Crystal, Symmetry, Method, Estimated band-gap energy [eV]
Li3Y2Ta4P6PbAu3, P2/m, ML-r²SCAN+rVV10, 0.00
tetragonal Li4TcH5, I4/m, ML-r²SCAN, 1.07
cubic GaNiSn, Fm-3m, ML-r²SCAN, 0.00
monoclinic B2SbGaGe4, Cc, ML-r²SCAN, 0.41
Li9Mg4, Fmm2, ML-r²SCAN, 0.00
tetragonal BaW2Ir2, I4/mmm, ML-r²SCAN, 0.00
orthorhombic Rb4Ba3Si5Hg3S18, Imm2, ML-r²SCAN+rVV10, 2.44
tetragonal Rb6Ti2PdI2Cl14, I4mm, ML-r²SCAN+rVV10, 1.23